Provenance: each value below was estimated by a machine-learned model emulating the named method, and none was calculated or measured. Some random noise has been added.

Estimated HSE06 binding energy of the complex for neutral pair from neutral constituents (isolated defects minus complex) for a defect pair of Co in an interstitial position and O in an interstitial position in molybdenite (MoS2) (P63/mmc): 0.3 eV.
If estimated HSE06 is used for the Ti(Ge)–Moᵢ complex in α-germanium, the resulting binding energy (positive if they attract) (between neutral defects) is 1.43 eV.
According to estimated HSE06, the binding energy (neutral defects, positive if bound) for interstitial Mo next to interstitial vanadium in diamond-cubic Ge (Fd-3m) equals 1.8 eV.
Next is an interface holding N at a dose of 7.1e14 cm^-2 between Pd (111) and baddeleyite-type ZrO2 (111) (remark: this method failed a lab check: a work of adhesion's change between two substrates), where estimated r²SCAN+rVV10 puts the relaxed work of adhesion at 0.2 J/m2.
For reference, the estimated r²SCAN+rVV10 relaxed interfacial work of separation for a layer of Mo (110) on a substrate of V-ended V3Si (001) with 1.00 ML of F sandwiched between them (remark: this method has passed no lab check, and failed one on pairs that react) is 1.3 J/m2.
Property: film-substrate work of separation (including relaxation, with the impurity remaining on the surface where it is more stable); system: the CuPd (110)/Mo2N (001) stack with a sheet density of 1.4e15 H atoms per cm² between the layers (remark: this method has passed no lab check, and failed one on pairs that react); estimated r²SCAN+rVV10 value: 2.1 J/m2.
For the Na–Fe complex (Na<sub>Si</sub>–Fe<sub>i</sub>) in diamond cubic silicon (Fd-3m, #227), the estimated HSE06 association energy (neutral pair from neutral constituents, energy released on pairing) is 2.50 eV.
With estimated r²SCAN, the interface segregation energy (lowest-energy interface site minus semiconductor bulk site) for the La4Rh3/Si (111) interface with C at a site normally held by Si (remark: an idealized interface) is about -0.7 eV.
Q: What is the estimated r²SCAN segregation energy (dopant energy at the best interface site minus that inside the semiconductor) for the Sc_i defect at the interface between Tl and Si (001) (remark: an idealized interface)? A: -1.8 eV.
When the Ni_Al-Se_O associate in rhombohedral perovskite lanthanum aluminate is treated with estimated HSE06, the association energy (neutral defects, positive if bound) is 1.4 eV.
